Estimated by a model fitted to DFT

- Fm-3m NbN(100)/Fm-3m Ca(110) interface: ML-predicted r²SCAN+rVV10 work of separation 1.32 J/m²
- P-3m1 Sc2C(10-10) on P-62m Pt2Ge(10-10): ML-predicted r²SCAN+rVV10 work of separation 3.73 J/m²